# ML estimates for known or invented materials

Compound, Space group, Method, Interband contribution to ε2 at 3 eV
Ge3Te20P2Pt2Au3, No. 134, ML-r²SCAN+rVV10, 12.2
Mg2Ti4Fe4SnGe, Pmmn, ML-r²SCAN, 17.1
Ca2In7Ge, No. 115, ML-r²SCAN, 16.1
Zr4InSn7, No. 119, ML-r²SCAN, 21.8
Si9Sb8As3, No. 6, ML-r²SCAN, 17.1
Al2Mg3Hf2, No. 65, ML-r²SCAN, 13.8
La4SiTe3, C2/m, ML-r²SCAN+rVV10, 5.71
Mo4Ga2N, Fd-3m, ML-r²SCAN, 21.2
Sr8Mg3Au2, No. 65, ML-r²SCAN, 3.11
CaY5Zn5SnPt2, No. 191, ML-r²SCAN, 9.7
RhIr3P4, No. 6, ML-r²SCAN, 16.0
In2MoAl, No. 123, ML-r²SCAN, 20.6
Pd7Zn3, No. 12, ML-r²SCAN, 10.4
BaCu2P4, Fddd, ML-r²SCAN, 13.1
Sc6Sn2Bi3Se, C2/m, ML-r²SCAN, 14.0
CaRhAl, No. 189, ML-r²SCAN, 10.3
La3Sc5Zn6Ni6, C2/m, ML-r²SCAN, 12.0
Zr4ScMnGa2Cu, No. 63, ML-r²SCAN, 13.6
Sr3Ti3Pd7O13, No. 88, ML-r²SCAN, 6.53
CuZn4Si, No. 141, ML-r²SCAN, 19.2
Sr2Ca15MnCoSi2, P-1, ML-r²SCAN, 4.28
LaScO2, R-3m, ML-r²SCAN, 3.02
CaSrIrGe2, C2/m, ML-r²SCAN, 9.3
MoRhAuNi, P4mm, ML-r²SCAN, 19.6
DySnBi2, No. 20, ML-r²SCAN+rVV10, 15.9
Ga3RhS, No. 221, ML-r²SCAN, 13.2
Zn4In2N, No. 139, ML-r²SCAN, 14.9
ScRuCa2, No. 86, ML-r²SCAN, 9.8
HfPd3Al2, No. 123, ML-r²SCAN, 7.13
Sc2Hf3NbN6, No. 12, ML-r²SCAN, 2.53
BaLa2Al, No. 99, ML-r²SCAN, 8.2
PrMg2Ir3, No. 65, ML-r²SCAN, 10.6